Output of a DFT surrogate for possibly hypothetical materials (not simulated directly)

ML-r2SCAN + SOC run on K₂Rb₆NaTl₃H₁₂ (P2₁, no. 4) finished: conduction spin splitting = 15.1 meV
ML-r2SCAN + SOC run on ScBr₂F (Immm, no. 71) finished: conduction spin splitting = 0.0 meV
ML-r2SCAN + SOC run on queitite (Pb₄Zn₂Si₃O₁₁(SO₄)) finished: conduction spin splitting = 18.2 meV
ML-r2SCAN + SOC run on Lu₂O₂(TiN₂) (P3̄m1, no. 164) finished: conduction spin splitting = 0.0 meV
ML-r2SCAN + SOC run on LiCdP (F4̄3m, no. 216) finished: conduction spin splitting = 0.0 meV
ML-r2SCAN + SOC run on PN₅S₃F₂ (R3, no. 146) finished: conduction spin splitting = 0.1 meV
ML-r2SCAN + SOC run on SnGe₂Te₂Se (Cmc2₁, no. 36) finished: conduction spin splitting = 7.9 meV
ML-r2SCAN + SOC run on Ba₂As₂Se₅ (P2₁, no. 4) finished: conduction spin splitting = 0.3 meV
ML-r2SCAN + SOC run on Mn4Ge2H15 (P63/mmc) finished: conduction spin splitting = 0.0 meV
ML-r2SCAN + SOC run on Zn₃Cd₁₅Hg₂Te₁₂Se₈ (P1̄, no. 2) finished: conduction spin splitting = 0.0 meV
ML-r2SCAN + SOC run on K(H₂)(SH) (Pmc2₁, no. 26) finished: conduction spin splitting = 0.0 meV
ML-r2SCAN + SOC run on CaAlF5 (P212121) finished: conduction spin splitting = 0.0 meV
ML-r2SCAN + SOC run on CsNaSeO₄ (P321, no. 150) finished: conduction spin splitting = 0.0 meV
ML-r2SCAN + SOC run on Ba₂SiWO₆ (I4/m, no. 87) finished: conduction spin splitting = 0.0 meV
ML-r2SCAN + SOC run on NaCu(SO₄)₂ (P1̄, no. 2) finished: conduction spin splitting = 0.0 meV
ML-r2SCAN + SOC run on VC₂H₆SeCl₅ (Cmc2₁, no. 36) finished: conduction spin splitting = 0.3 meV
ML-r2SCAN + SOC run on C₁₂H₁₄N₂O (P2₁, no. 4) finished: conduction spin splitting = 0.0 meV
ML-r2SCAN + SOC run on TbIn₃F₆ (R3, no. 146) finished: conduction spin splitting = 1.2 meV
ML-r2SCAN + SOC run on PbCaPdO₃ (C2/m, no. 12) finished: conduction spin splitting = 0.0 meV
ML-r2SCAN + SOC run on LiTlS3 (Cm) finished: conduction spin splitting = 91.5 meV
ML-r2SCAN + SOC run on LaAgHgP₂ (P3m1, no. 156) finished: conduction spin splitting = 0.1 meV
ML-r2SCAN + SOC run on Nd₄PdO₇ (C2/m, no. 12) finished: conduction spin splitting = 0.0 meV
ML-r2SCAN + SOC run on Ca₂ZnWO₆ (Fm3̄m, no. 225) finished: conduction spin splitting = 0.0 meV
ML-r2SCAN + SOC run on NaYP2O7 (P21/c) finished: conduction spin splitting = 0.0 meV